Properties predicted by machine learning for known or invented materials.

[an ML model of the study of adsorption in HSE06 (starting from r²SCAN's structures)] AgIn2AsN4 (space group Pmn21), (1 1 0) face: nitrogen adsorption energy calculated with the HSE06 hybrid functional = 2.37 eV
[ML-DFT-r2SCAN] Nb8Al2GaC4S (space group I4/mmm), (1 0 3) face: E_ad of S using r²SCAN = -2.94 eV
[an ML model of the study of adsorption in HSE06 (starting from r²SCAN's structures)] Ru3Ni (space group Pm-3n), (100) surface: energy of adsorption of CO from the Heyd–Scuseria–Ernzerhof (HSE06) functional = -2.17 eV
[ML-RPBE] tungsten monoxide (space group P-6m2), (0001) face: E_ad of H using RPBE = -0.53 eV